ML-DD-r2SCANH with spin-orbit coupling gives Ag3Sn2Si3P6 (space group I-43m) a minimum direct energy gap less the fundamental gap with the dielectric-dependent hybrid DD-r²SCANH of 0.043 eV.
ML-r²SCAN gives C5H2AgN5 (space group Pna21) (300 K) a Wigner coherence term as a percentage of total κ_L of 27.5.